Nominal ML-estimated band-gap energy of In2Se0.9Te2.1: 0.88 eV